Machine-learning estimates, not calculations

According to ML-HSE, B on Zr's site next to Ga on Hf's site in HfZrO4 (Pc) (an ordered alloy) (remark: shallow levels aren't counted) has a (2-/0) transition level above the valence band of 1.4 eV. At the surrogate HSE level, an I-for-O substitution next to a Nb-for-Zr substitution (IO–NbZr) in monoclinic ZrO2 shows a pair binding energy for neutral pair from neutral constituents (positive if bound) of 1.22 eV. At the ML-predicted HSE level, a Fe-for-Al substitution next to a Fe-for-Al substitution (FeAl–FeAl) in α-Al2O3 (R-3c) (remark: shallow levels aren't counted) shows a (2-/1-) double acceptor level above the valence band of 4.77 eV. At the ML-estimated HSE level, a Pd-for-Si substitution next to a C vacancy (PdSi–VC) in 4H-SiC (P63mc) shows a pair binding energy for p-type limit, EF = Ev (positive if bound) of 1.48 eV. At the ML-predicted HSE level, substitutional Cl next to substitutional Re (ClGe–ReGe) in Ge shows a pair binding energy for neutral pair from neutral constituents (positive if bound) of 1.94 eV. At the ML-r²SCAN level, diffusion of interstitial Re in MgO (q=+1) shows a migration barrier of 1.41 eV. According to surrogate HSE, a B-for-Hf substitution next to the F interstitial (B_Hf–F_i) in monoclinic HfO2 (remark: shallow levels aren't counted) has a (4-/3-) transition level above the valence band of 5.61 eV. According to ML-HSE, a Ni-for-La substitution next to a Sr-for-La substitution (NiLa–SrLa) in rhombohedral LaAlO3 (remark: shallow levels aren't counted) has a (4-/3-) transition level above the valence band of 4.93 eV. According to surrogate HSE, Be on Si's site next to Sn on Si's site in ZrSiO4 (I41/amd) (remark: shallow levels aren't counted) has a (2-/1-) double acceptor level above the valence band of 1.69 eV. At the ML-predicted HSE level, a Nb-for-Ga substitution next to a Ta-for-Ga substitution (NbGa–TaGa) in GaN shows a pair binding energy for Nb_Ga•• + Ta_Ga•• ⇌ (Nb_Ga-Ta_Ga)•••• (positive if bound) of -1.64 eV. According to ML-HSE, an Al-for-Ga substitution next to an As vacancy (AlGa–VAs) in CuAu-type InGaAs2 (an ordered alloy) has a pair binding energy for Al_Ga× + V_As• ⇌ (Al_Ga-V_As)• (positive if bound) of 0.06 eV. At the ML-HSE level, a Nb-for-Si substitution next to the Li interstitial (Nb_Si–Li_i) in quartz (SiO2) (P3221) shows a pair binding energy for neutral pair from neutral constituents (positive if bound) of 3.11 eV. At the ML-HSE level, substitutional Cd next to substitutional S (CdSi–SSi) in Si shows a pair binding energy for neutral pair from neutral constituents (positive if bound) of 2.92 eV. At the ML-predicted HSE level, Y on La's site next to interstitial Cu in hexagonal La2O3 (P-3m1) shows a pair binding energy for Y_La× + Cu_i•• ⇌ (Y_La-Cu_i)•• (positive if bound) of 0.28 eV. At the ML-estimated r²SCAN level, Bi migration by the interstitial mechanism in Si2N2O (Cmc21) (orthorhombic, charge +3) shows a migration barrier of 1.49 eV. According to ML-HSE, Re on In's site next to Te on P's site in zinc-blende InP (F-43m) (remark: shallow levels aren't counted) has a (2+/3+) triple donor level above the valence band of 0.14 eV. According to surrogate HSE, a P-for-Si substitution next to the Cr interstitial (P_Si–Cr_i) in zincblende SiGe (an ordered alloy) has a pair binding energy for P_Si• + Cr_i× + e⁻ ⇌ (P_Si-Cr_i)× (positive if bound) of 0.37 eV. According to estimated HSE, a N-for-O substitution next to the C interstitial (N_O–C_i) in α-quartz GeO2 (remark: shallow levels aren't counted) has a (1+/2+) double donor level below the conduction band of 4.43 eV. According to ML-estimated HSE, a Cu-for-Ga substitution next to a Ga vacancy (CuGa–VGa) in monoclinic Ga2O3 has a pair binding energy for Cu_Ga× + V_Ga• ⇌ (Cu_Ga-V_Ga)• (positive if bound) of 0.92 eV. According to estimated HSE, the Nb–vacancy pair moving on the In sublattice in bixbyite In2O3 (q=-3) has a migration barrier of 2.84 eV. At the surrogate HSE level, a lattice vacancy next to the Ni interstitial (V_C–Ni_i) in cubic diamond (C) shows a pair binding energy for V_C′ + Ni_i′ ⇌ (V_C-Ni_i)′′ (positive if bound) of 6.01 eV. According to ML-predicted HSE, a C-for-B substitution next to an In-for-B substitution (CB–InB) in cubic BN has a pair binding energy for p-type limit, EF = Ev (positive if bound) of 0.06 eV. At the estimated HSE level, Cl on Se's site next to Zn on W's site in 2H-WSe2 (P63/mmc) shows a pair binding energy for Cl_Se• + Zn_W′′ ⇌ (Cl_Se-Zn_W)′ (positive if bound) of 1.59 eV. According to surrogate HSE, an As-for-Y substitution next to a Na-for-Y substitution (AsY–NaY) in C-type Y2O3 (remark: shallow levels aren't counted) has a (4-/2-) transition level above the valence band of 4.72 eV.